Surrogate-model predictions

AsGa, Ag_Ga–Co_i complex | surrogate DFT-HSE06 | pairing energy for (Ag_Ga–Co_i)^{0} formed from Ag_Ga^{-1} + Co_i^{+1} (isolated defects minus complex) 0.6 eV
ferroelectric orthorhombic HfO2, Mo_Hf–Si_Hf complex | surrogate DFT-HSE06 | pairing energy for (Mo_Hf–Si_Hf)^{-2} formed from Mo_Hf^{-1} + Si_Hf^{-1} (isolated defects minus complex) 0.12 eV
c-In2O3, P_In–S_O complex | ML-DFT-HSE06 | pairing energy for (P_In–S_O)^{+6} formed from P_In^{+2} + S_O^{+4} (isolated defects minus complex) -0.43 eV
2H-MoS2, Ag_Mo–Zn_Mo complex | ML-DFT-HSE06 | pairing energy for (Ag_Mo–Zn_Mo)^{0} formed from Ag_Mo^{0} + Zn_Mo^{0} (isolated defects minus complex) 0.92 eV
wurtzite GaN (P63mc), Be on Ga's site next to Zr on Ga's site | ML-DFT-HSE06 | pairing energy for p-type limit, EF = Ev (isolated defects minus complex) 0.19 eV
α-quartz O2Si (P3221, #154), C_Si–Sc_Si complex | ML-estimated DFT-HSE06 | pairing energy for p-type limit, EF = Ev (isolated defects minus complex) 1.05 eV
monoclinic Ga2O3, Fe_Ga–K_i complex | surrogate DFT-HSE06 | pairing energy for (Fe_Ga–K_i)^{+1} formed from Fe_Ga^{0} + K_i^{+1} (isolated defects minus complex) 0.1 eV
OZn, C_O–Cr_i complex | ML-estimated DFT-HSE06 | pairing energy for (C_O–Cr_i)^{+2} formed from C_O^{0} + Cr_i^{+2} (isolated defects minus complex) 1.8 eV
4H-CSi, Ge_Si–Ni_i complex | ML-estimated DFT-HSE06 | pairing energy for (Ge_Si–Ni_i)^{+1} formed from Ge_Si^{0} + Ni_i^{+1} (isolated defects minus complex) 0.02 eV
diamond cubic Si (Fd-3m), Pt on Si's site next to interstitial Cl | ML-DFT-HSE06 | pairing energy for (Pt_Si–Cl_i)^{0} formed from Pt_Si^{-1} + Cl_i^{+1} (isolated defects minus complex) 1.23 eV
h-BN, O_N–Sr_B complex | surrogate DFT-HSE06 | pairing energy for neutral pair from neutral constituents (isolated defects minus complex) 6.44 eV
alpha-BeO, I_O–V_O complex | estimated DFT-HSE06 | pairing energy for (I_O–V_O)^{+1} formed from I_O^{+1} + V_O^{0} (isolated defects minus complex) 1.12 eV